However they are worded, all statements below give machine-learned estimates of the named method's results, not calculations or measurements. Some random noise has been added.

The ML-predicted r2SCAN prediction for the interfacial dopant segregation energy of Sn on the Si sublattice sitting between the Sc film and the SiGe(001) surface (remark: an idealized interface) is about -0.08 eV.
Evaluating the dopant segregation energy for an interface between Sn (white tin) and Si(001) containing Cr at an interstitial site (remark: an idealized interface) with ML-predicted r2SCAN gives -0.3 eV.
For the segregation energy (energy change on moving the dopant from inside the semiconductor to its most stable interface site) of substitutional Ge at the Si(111) face beneath a layer of TiNi2Ga (remark: an idealized interface), ML-predicted r2SCAN yields 0.3 eV.
ML-predicted r2SCAN puts the energy of segregation (dopant at the optimal interface site minus dopant in the semiconductor) for an extra Ni atom between lattice sites sitting between the PtGe2 film and the Si(001) surface (remark: an idealized interface) at about -1.76 eV.
Applied to a substitutional Te atom sitting between the a-La0.6Al0.4O1.5 film and the Ge(001) surface (remark: an idealized interface; a learned potential made the glass), ML-predicted r2SCAN gives the segregation energy per dopant atom as -1.7 eV.
